Within ML-DFT-r2SCAN, a (010)-oriented surface of triclinic Na<sub>4</sub>ThGa<sub>2</sub>Sn<sub>2</sub>W<sub>4</sub>O<sub>23</sub> (No. 2) is found to have a valence band maximum below the vacuum level of 6.62 eV. Within ML-r2SCAN, without spin-orbit coupling, over all directions, trigonal calcium silicon nitride (No. 156) is found to have an average electron effective mass of 0.39 mₑ. Within ML-DFT-r2SCAN, RuZnAl2 (Fm-3m) is found to have a bulk modulus of 163 GPa. Within ML-DFT-r2SCAN, a film of AlSn on a-ZrO<sub>2</sub>, interfacial oxygen 2 nm⁻² (remark: a learned potential made the glass) is found to have a work of adhesion W<sub>ad</sub> for rigid separation of 2.50 J/m^2. Within ML-r2SCAN+rVV10, a Sb (0001) contact to 1L PdSe<sub>2</sub> is found to have a work of adhesion W<sub>adh</sub> for rigid separation of 0.32 J/m^2. amorphous Se78Zr14In8 oxide was studied in ML-r2SCAN+rVV10 (remark: a learned potential made the glass), where its energy of formation equals -1.49 eV/atom. Within ML-DD-RSH-CAM, the selenium vacancy in monoclinic Li<sub>3</sub>Y<sub>2</sub>ScSe<sub>6</sub> (No. 12) (remark: further charges may be stable) is found to have a (-/0) charge transition level above the VBM of 2.81 eV. Within ML-r2SCAN+rVV10 with HSE06 band edges, Pd (111)/WO<sub>3</sub> (010) is found to have an n-type SBH of 0.12 eV. trigonal Tl<sub>2</sub>RbI<sub>3</sub> (No. 164) was studied in ML-r2SCAN+rVV10, where its average electron effective mass equals 0.41 mₑ. Within ML-r2SCAN with HSE06's shift, glassy Al<sub>19</sub>Sr<sub>11.8</sub>Ca<sub>10.4</sub>Mg<sub>4.1</sub>O<sub>54.8</sub> (remark: a learned potential made the glass; this method failed a lab check) is found to have an estimated optical band gap E<sub>g</sub> from the Tauc plot of 4.95 eV. Niobium on the zirconium site in triclinic ordered Hf<sub>0.875</sub>Zr<sub>0.125</sub>O<sub>2</sub> (No. 2) was studied in ML-r2SCAN with HSE06 band edges (remark: further charges may be stable), where its (-/0) charge transition level above the VBM equals 4.27 eV. A (010)-oriented surface of orthorhombic V<sub>4</sub>Ga (No. 63) was studied in ML-RPBE, where its RPBE-calculated hydrogen adsorption energy ΔE_H* equals -0.79 eV. a Nb<sub>2</sub>CS<sub>2</sub> contact to 1L h-BN was studied in ML-r2SCAN+rVV10 with HSE06 band edges (remark: this method failed a lab check), where its n-type SBH equals 3.98 eV. Within ML-r2SCAN+rVV10, trigonal Ag<sub>2</sub>BaS<sub>2</sub> (10-11)/cubic SrS (100) (remark: this method failed a lab check) is found to have an ideal work of separation of 0.74 J/m^2. Within ML-DFT-HSE06, monoclinic K<sub>4</sub>AgBiZr (No. 5) is found to have an estimated band gap of 0.64 eV. Within ML-r2SCAN+rVV10, a Ni (111) contact to 1L SnO is found to have a work of adhesion W<sub>adh</sub> for rigid separation of 1.76 J/m^2. Within ML-HSE06 on a learned potential's paths, oxygen vacancy hopping in rhombohedral ZnSc<sub>2</sub>SnO<sub>6</sub> (No. 146) (ion charge: -2, path: the easiest) is found to have a diffusion energy barrier of 0.94 eV. Within ML-r2SCAN+rVV10, monoclinic Cs<sub>3</sub>TlCl<sub>4</sub> (No. 10) is found to have a bulk modulus of 16.8 GPa. glassy GaGeAsTe (atomic ratio Ga:Ge:As:Te = 15:34:7:44) was studied in an ML model of a learned potential, where its density ρ equals 5.22 g/cm³. Within ML-DFT-r2SCAN, ScInF6 (R-3) (remark: without LO-TO splitting) is found to have a highest optical phonon frequency at Γ of 607 cm⁻¹. orthorhombic Cu<sub>6</sub>ZnAl<sub>6</sub> (No. 71) was studied in ML-DFT-r2SCAN, where its formation energy equals -0.14 eV/atom. Within ML-DFT-r2SCAN, a (14-50)-oriented surface of rhombohedral calcium manganate (No. 148) is found to have a valence band maximum below the vacuum level of 5.34 eV. Within ML-r2SCAN, quasi-harmonic to first order, cubic Ca<sub>2</sub>Th<sub>2</sub>Ge<sub>3</sub> (No. 199) is found to have an α<sub>V</sub>/3 at 300 K (r2SCAN) of 12.0 10⁻⁶/K. Within ML-DFT-r2SCAN, a neutral Ir vacancy in La3Ir (Pnma) (Ir-rich) is found to have a formation energy E<sub>f</sub> of 2.40 eV. Within ML-r2SCAN+rVV10, RuAl(110) on InTaO4(010) (wolframite structure) (remark: this method failed a lab check) is found to have an ideal work of separation of 1.70 J/m^2. Within ML-HSE06+SOC, the In<sub>0.9375</sub>Al<sub>0.0625</sub>As<sub>0.9375</sub>Sb<sub>0.0625</sub>/GaAs<sub>1−x</sub>Sb<sub>x</sub> (x = 0.8125) heterojunction on a (001) InAs substrate (remark: this method failed a lab check) is found to have an E<sub>c</sub>(GaAs<sub>0.1875</sub>Sb<sub>0.8125</sub>) - E<sub>c</sub>(In<sub>0.9375</sub>Al<sub>0.0625</sub>As<sub>0.9375</sub>Sb<sub>0.0625</sub>) of 0.59 eV. Within ML-r2SCAN, quasi-harmonic to first order, monoclinic Ca<sub>3</sub>RhZn<sub>3</sub> (No. 12) is found to have an α<sub>V</sub>/3 at 300 K (r2SCAN) of 17.1 10⁻⁶/K. rhombohedral Er<sub>5</sub>Cr<sub>5</sub>Bi<sub>6</sub>Pt<sub>9</sub> (No. 166) was studied in ML-DFT-r2SCAN (remark: 4f levels left out), where its estimated band gap equals 0.00 eV. rhombohedral Sr<sub>3</sub>Pd<sub>8</sub>Cu (No. 160) was studied in ML-DFT-r2SCAN, where its G equals 32.7 GPa. monoclinic Sr<sub>2</sub>YF<sub>7</sub> (No. 3) was studied in ML-r2SCAN+rVV10, where its G equals 33.4 GPa. Within ML-DFT-HSE06, interstitial V in Ti2VO5 (C2/c) (remark: further charges may be stable) is found to have a (0/+) charge transition level above the VBM of 1.28 eV. Within ML-DFT-r2SCAN, a Rh<sub>2</sub>Si contact to AlGaN<sub>2</sub> (10-10) is found to have an interface energy per unit area of 1.87 J/m^2.